# Neural-network predictions

Calculations on B2O3 (I-43d) with ML-r²SCAN (remark: without LO-TO splitting) yield a maximum zone-center phonon frequency (no LO-TO splitting) of 1571 cm-1. With ML-r²SCAN, we obtain for Mo3Ba4S7 (Fm-3m) (remark: without LO-TO splitting) a maximum zone-center phonon frequency (no LO-TO splitting) of 386 cm-1. Calculations on InYO3 (R3m) with ML-r²SCAN (remark: without LO-TO splitting) yield a maximum zone-center phonon frequency (no LO-TO splitting) of 593 cm-1. Calculations on Zn3MnMg2S6 (P-1) with ML-r²SCAN (remark: without LO-TO splitting) yield a maximum zone-center phonon frequency (no LO-TO splitting) of 356 cm-1. With ML-r2SCAN+U, we obtain for Fe2AlVO6 (Pna21) (remark: without LO-TO splitting) a maximum zone-center phonon frequency (no LO-TO splitting) of 783 cm-1. Calculations on InBi7Se15S15 (Pm) with ML-r2SCAN+rVV10 (remark: without LO-TO splitting) yield a maximum zone-center phonon frequency (no LO-TO splitting) of 392 cm-1. With ML-r²SCAN, we obtain for Ti2NaKPoO7 (R3) (remark: without LO-TO splitting) a maximum zone-center phonon frequency (no LO-TO splitting) of 775 cm-1. With ML-r2SCAN+U, we obtain for NiBaO3 (Pnma) (remark: without LO-TO splitting) a maximum zone-center phonon frequency (no LO-TO splitting) of 648 cm-1. Calculations on Ni5MnO10B2 (P6_3/m) with ML-r2SCAN+U (remark: without LO-TO splitting) yield a maximum zone-center phonon frequency (no LO-TO splitting) of 1294 cm-1. With ML-r2SCAN+U, we obtain for Sr7MgTa32O88 (P312) (remark: without LO-TO splitting) a maximum zone-center phonon frequency (no LO-TO splitting) of 938 cm-1. Calculations on WTiCuBa3O9 (Immm) with ML-r²SCAN (remark: without LO-TO splitting) yield a maximum zone-center phonon frequency (no LO-TO splitting) of 814 cm-1. Calculations on CuSeO4 (Pc) with ML-r²SCAN (remark: without LO-TO splitting) yield a maximum zone-center phonon frequency (no LO-TO splitting) of 906 cm-1. Calculations on ordered P2Te1.5S1.5 (R3m) with ML-r2SCAN+rVV10 (remark: without LO-TO splitting) yield a maximum zone-center phonon frequency (no LO-TO splitting) of 397 cm-1. With ML-r²SCAN, we obtain for Au2NiZnF2 (Immm) (remark: without LO-TO splitting) a maximum zone-center phonon frequency (no LO-TO splitting) of 392 cm-1. Calculations on Mo3Ga5V9Lu3O30 (R-3) with ML-r²SCAN (remark: without LO-TO splitting) yield a maximum zone-center phonon frequency (no LO-TO splitting) of 722 cm-1. Calculations on ordered Mg0.25Zn0.75S (R3c) with ML-r²SCAN (remark: without LO-TO splitting) yield a maximum zone-center phonon frequency (no LO-TO splitting) of 383 cm-1.